Q: What does an ML model of a dielectric-dependent hybrid + SOC give for β-In₀.₅Al₁.₅O₃/β-Ga₁.₂₅Al₀.₇₅O₃ on β-Al₁.₅In₀.₂₅Ga₀.₂₅O₃(010) (remark: this method failed a lab check)?
A: The electron barrier from β-Al₁.₅In₀.₅O₃ into β-Al₀.₇₅Ga₁.₂₅O₃ is 0.05 eV.

Q: What does an ML model of a dielectric-dependent hybrid + SOC give for β-In0.5Ga1.5O3/β-AlGaO3 on β-Al0.75Ga1.25O3(001) (remark: this method failed a lab check)?
A: The electron barrier from β-In₀.₅Ga₁.₅O₃ into β-AlGaO₃ is 1.38 eV.

Task: estimate the ML model of a dielectric-dependent hybrid + SOC result for β-Al₀.₅In₀.₂₅Ga₁.₂₅O₃/β-Ga₀.₅Al₁.₅O₃ on β-Al₁.₂₅In₀.₅Ga₀.₂₅O₃(2̄01) (remark: this method failed a lab check).
Answer: electron barrier from β-Al₀.₅In₀.₂₅Ga₁.₂₅O₃ into β-Al₁.₅Ga₀.₅O₃ 0.87 eV

Q: What does an ML model of a dielectric-dependent hybrid + SOC give for BiScO₃/SrTi₀.₇₅Zr₀.₂₅O₃ on KTaO₃(001) (remark: this method failed a lab check)?
A: The electron barrier from BiScO₃ into SrZr₀.₂₅Ti₀.₇₅O₃ is -0.64 eV.

Q: What does an ML model of a dielectric-dependent hybrid + SOC give for β-Ga₀.₅Al₁.₅O₃/β-AlGaO₃ on β-Al₂O₃(001) (remark: this method failed a lab check)?
A: The electron barrier from β-Al₁.₅Ga₀.₅O₃ into β-AlGaO₃ is -0.41 eV.

Q: What does an ML model of a dielectric-dependent hybrid + SOC give for LaLuO₃/CaSnO₃ on BiScO₃(001) (remark: this method failed a lab check)?
A: The electron barrier from LaLuO₃ into CaSnO₃ is -3.16 eV.

Task: estimate the ML model of a dielectric-dependent hybrid + SOC result for β-AlGa₀.₇₅In₀.₂₅O₃/β-Ga₁.₇₅In₀.₂₅O₃ on β-Al₀.₂₅Ga₁.₇₅O₃(2̄01) (remark: this method failed a lab check).
Answer: electron barrier from β-AlIn₀.₂₅Ga₀.₇₅O₃ into β-In₀.₂₅Ga₁.₇₅O₃ -0.67 eV

Q: What does an ML model of a dielectric-dependent hybrid + SOC give for β-Al₁.₂₅In₀.₂₅Ga₀.₅O₃/β-Al₀.₅In₀.₂₅Ga₁.₂₅O₃ on β-Al₀.₇₅In₀.₅Ga₀.₇₅O₃(2̄01) (remark: this method failed a lab check)?
A: The electron barrier from β-Al₁.₂₅In₀.₂₅Ga₀.₅O₃ into β-Al₀.₅In₀.₂₅Ga₁.₂₅O₃ is -0.45 eV.

Q: What does an ML model of a dielectric-dependent hybrid + SOC give for β-Al₀.₅In₀.₂₅Ga₁.₂₅O₃/β-Al₁.₂₅In₀.₅Ga₀.₂₅O₃ on β-Al₀.₅Ga₁.₅O₃(001) (remark: this method failed a lab check)?
A: The electron barrier from β-Al₀.₅In₀.₂₅Ga₁.₂₅O₃ into β-Al₁.₂₅In₀.₅Ga₀.₂₅O₃ is 0.23 eV.

Task: estimate the ML model of a dielectric-dependent hybrid + SOC result for SrSnO₃/LaSc₀.₇₅Al₀.₂₅O₃ on SrHf₀.₅Ti₀.₅O₃(001) (remark: this method failed a lab check).
Answer: electron barrier from SrSnO₃ into LaAl₀.₂₅Sc₀.₇₅O₃ 2.57 eV

Task: estimate the ML model of a dielectric-dependent hybrid + SOC result for Ba0.5Pb0.5Hf0.25Ti0.75O3/Sr0.5Pb0.5SnO3 on AgTaO3(001) (remark: this method failed a lab check).
Answer: electron barrier from Ba₀.₅Pb₀.₅Hf₀.₂₅Ti₀.₇₅O₃ into Sr₀.₅Pb₀.₅SnO₃ 0.56 eV

Task: estimate the ML model of a dielectric-dependent hybrid + SOC result for β-Al₀.₂₅In₀.₂₅Ga₁.₅O₃/β-Ga₁.₇₅In₀.₂₅O₃ on β-Al₀.₅Ga₁.₅O₃(010) (remark: this method failed a lab check).
Answer: electron barrier from β-Al₀.₂₅In₀.₂₅Ga₁.₅O₃ into β-In₀.₂₅Ga₁.₇₅O₃ -0.23 eV

Task: estimate the ML model of a dielectric-dependent hybrid + SOC result for β-AlGa₀.₇₅In₀.₂₅O₃/β-Al₀.₅In₀.₂₅Ga₁.₂₅O₃ on β-Ga₂O₃(010) (remark: this method failed a lab check).
Answer: electron barrier from β-AlIn₀.₂₅Ga₀.₇₅O₃ into β-Al₀.₅In₀.₂₅Ga₁.₂₅O₃ -0.40 eV

Task: estimate the ML model of a dielectric-dependent hybrid + SOC result for La0.5Bi0.5InO3/BiScO3 on Ba0.5Sr0.5Hf0.25Sn0.75O3(001) (remark: this method failed a lab check).
Answer: electron barrier from La₀.₅Bi₀.₅InO₃ into BiScO₃ -0.46 eV

Task: estimate the ML model of a dielectric-dependent hybrid + SOC result for SrHfO₃/LaScO₃ on SrHfO₃(001) (remark: this method failed a lab check).
Answer: electron barrier from SrHfO₃ into LaScO₃ 0.23 eV

Task: estimate the ML model of a dielectric-dependent hybrid + SOC result for Y₀.₅La₀.₅ScO₃/Sr₀.₅Ba₀.₅TiO₃ on SrZrO₃(001) (remark: this method failed a lab check).
Answer: electron barrier from La₀.₅Y₀.₅ScO₃ into Ba₀.₅Sr₀.₅TiO₃ -2.60 eV